Rough figures, taken from calculations and perturbed at random.

As for Ge substituting for Al, Ga or In at the In0.5Al0.5P/In0.5Ga0.5P(001) interface (1.55×10¹⁴ per cm²), the energy with respect to the principal interfacial site when replacing In in the eighth atomic plane of In0.5Ga0.5P with approximate r²SCAN comes out at 0.0 eV.
For Al_Ge or Al_Si at the Ge/Si(111) interface (1.95×10¹⁴ per cm²), the energy for Si-site substitution in the sixth atomic plane of Si with respect to the main interfacial site expected from approximate r²SCAN is 0.52 eV.
Estimated E(Si site, 1st atomic layer of Si0.5Ge0.5) − E(main interface site) for the Si0.5Ge0.5/Si(001) heterostructure with an interfacial Ge or Si atom replaced by N (1.69×10¹⁴ per cm²) (remark: another sort of site lies lower; the alloy is an ordered stand-in) (approximate HSE): 0.02 eV.
The short answer is that the approximate r²SCAN site energy when replacing germanium in the second atomic layer of Si0.25Ge0.75, with the main interface site taken as zero for In_Ge or In_Si at the Ge/Si0.25Ge0.75(001) heterointerface (1.59×10¹⁴ per cm²) (remark: the alloy is an ordered stand-in) is 0.11 eV.
Q: What is the approximate r²SCAN relative energy when substituting for Ge in the bulk-like region of Ge (main interface site = 0) for Sb in place of Ge or Si at the interface of Ge on Si(111) (1.95×10¹⁴ per cm²)? A: about 0.22 eV.
The approximate HSE result for the dopant energy on the Ga sublattice deep inside GaAs, relative to the primary interface site of Fe replacing Al or Ga at the interface of Al0.5Ga0.5As grown on GaAs(001) (1.56×10¹⁴ per cm²) is 0.02 eV.
In this work, the ΔE (substituting for Si in Si atomic layer 3, relative to the main interface site) for the Si0.5Ge0.5/Si(110) heterostructure with an interfacial Ge or Si atom replaced by Ga (1.19×10¹⁴ per cm²) (remark: the alloy is an ordered stand-in) at the approximate r²SCAN level is about 0.2 eV.
For substitutional C on the Ge site at the GaAs/Ge(110) interface (1.46×10¹⁴ per cm²), we find the approximate r²SCAN energy difference ΔE for Ge-site substitution in the first Ge atomic layer, measured from the main interface site to be about 0.05 eV.
The approximate r²SCAN E(Ge site, 1st atomic layer of Si0.5Ge0.5) − E(main interface site) for the Si0.5Ge0.5/Si(001) heterostructure with an interfacial Ge or Si atom replaced by Se (1.69×10¹⁴ per cm²) (remark: the alloy is an ordered stand-in) is 0.0 eV.
Method: approximate r²SCAN; property: relative energy when substituting for Si in the 5th Si atomic layer (main interface site = 0); structure: the Si0.5Ge0.5/Si(110) heterostructure with an interfacial Ge or Si atom replaced by Se (1.19×10¹⁴ per cm²) (remark: the alloy is an ordered stand-in); value: 0.01 eV.
Modelling Sn in place of Ge at the interface of GaAs on Ge(110) (1.46×10¹⁴ per cm²) with approximate HSE, one finds that the energy difference ΔE (substitutional site in the 2nd Ge atomic plane minus main interfacial site) is 0.1 eV.
The E(Ga site, 1st atomic layer of In0.5Ga0.5P) − E(main interface site) that approximate r²SCAN assigns to Al replacing Ga or In at the interface of In0.5Ga0.5P grown on GaAs(001) (1.56×10¹⁴ per cm²) is -0.04 eV.
Based on approximate r²SCAN, the dopant energy on the As sublattice deep inside AlAs, relative to the primary interface site for tellurium occupying the arsenic site at the boundary between the AlAs layer and the underlying GaAs(001) (1.56×10¹⁴ per cm²) is estimated at 0.03 eV.
The E(In site, 1st atomic layer of InP) − E(main interface site) that approximate HSE assigns to Ga in place of Al or In at the interface of In0.5Al0.5As on InP(001) (1.43×10¹⁴ per cm²) is about 0.03 eV.
With the approximate r²SCAN functional, the energy difference ΔE for Si-site substitution in the first Si atomic layer, measured from the main interface site for Te in place of Ge or Si at the interface of Si on Si0.75Ge0.25(001) (1.66×10¹⁴ per cm²) (remark: the alloy is an ordered stand-in) works out to 0.0 eV.
This section concerns Si0.5Ge0.5 on Ge(001) with a substitutional C impurity (Ge or Si site) at the interface (1.55×10¹⁴ per cm²) (remark: the alloy is an ordered stand-in), whose energy difference ΔE for Ge-site substitution in the first Ge atomic layer, measured from the main interface site in approximate r²SCAN is 0.07 eV.
Approximate r²SCAN puts the ΔE (substituting for Si in Si atomic layer 3, relative to the main interface site) for Pb in place of Ge or Si at the interface of Ge on Si(001) (1.69×10¹⁴ per cm²) at about 0.05 eV.
